Surrogate-model predictions for possibly hypothetical materials.

ML-r²SCAN run on Tl on α-Ga2O3(0001) finished: interfacial energy σ = 1.11 J/m2
ML-r²SCAN run on PtTe on CdS(000-1) finished: interfacial energy σ = 0.53 J/m2
ML-r²SCAN run on BP(110)–Ti2AlC interface finished: interfacial energy σ = -0.12 J/m2
ML-r²SCAN run on Sc on ZnO(0001) finished: interfacial energy σ = -7.10 J/m2
ML-r²SCAN run on O-terminated diamond(110)–Ni3Sb interface finished: interfacial energy σ = 1.22 J/m2
ML-r²SCAN run on Si(001)–Ta5B6 interface, with segregated Al finished: interfacial energy σ = 1.64 J/m2
ML-r²SCAN run on AlGaN2(0001)–Y3Ge5 interface finished: interfacial energy σ = 0.80 J/m2
ML-r²SCAN run on O-terminated diamond(001)–Pb interface finished: interfacial energy σ = -1.76 J/m2
ML-r²SCAN run on Nb3Sb on Si(110), with segregated Ge finished: interfacial energy σ = 0.60 J/m2
ML-r²SCAN run on Dy on c-BN(001) finished: interfacial energy σ = 0.88 J/m2
ML-r²SCAN run on In2AsP(001)–HfW2 interface finished: interfacial energy σ = 0.23 J/m2
ML-r²SCAN run on ZnO(0001)–Zn interface finished: interfacial energy σ = 0.77 J/m2
ML-r²SCAN run on ScRh3 on 4H-SiC(000-1) finished: interfacial energy σ = 0.48 J/m2
ML-r²SCAN run on AlP(001)–Zr2Cu interface finished: interfacial energy σ = -0.42 J/m2
ML-r²SCAN run on Ta5Si3 on AlGaN2(000-1) finished: interfacial energy σ = 2.11 J/m2
ML-r²SCAN run on NiGa on AlN(10-10) finished: interfacial energy σ = 1.97 J/m2
ML-r²SCAN run on NiSb on BeTe(110) finished: interfacial energy σ = 0.98 J/m2
ML-r²SCAN run on Zr2Ga on SiGe(110) finished: interfacial energy σ = -0.14 J/m2
ML-r²SCAN run on ScPt on ZnTe(110) finished: interfacial energy σ = 0.28 J/m2
ML-r²SCAN run on Si(110)–ZrPd3 interface finished: interfacial energy σ = 0.69 J/m2
ML-r²SCAN run on Ga2AsP(001)–NiGe interface finished: interfacial energy σ = 1.15 J/m2
ML-r²SCAN run on F-terminated diamond(110)–TiAl interface finished: interfacial energy σ = -3.25 J/m2
ML-r²SCAN run on β-Ga2O3(-201)–Fe3Si interface finished: interfacial energy σ = 1.74 J/m2
ML-r²SCAN run on Si(001)–Pd2B interface, with segregated La finished: interfacial energy σ = -0.15 J/m2